Answer: the room-temperature ML-estimated highest zone-center phonon frequency of TaNa₃O₈ is 854 cm^-1.

Answer: the room-temperature ML-estimated highest zone-center phonon frequency of TiGaBi0.8Nd0.2PbS6 is 446 cm^-1.

Answer: the room-temperature ML-estimated highest zone-center phonon frequency of Pb₂Cs₃I₇ is 92.5 cm^-1.

Answer: the room-temperature ML-estimated highest zone-center phonon frequency of Li4Pt2C3N5 is 1670 cm^-1.

Answer: the room-temperature ML-estimated highest zone-center phonon frequency of As₂Mn₃S₈ (P3̄m1) is 415 cm^-1.

Answer: the room-temperature ML-estimated highest zone-center phonon frequency of Cr₁₀ZnO₁₅ is 713 cm^-1.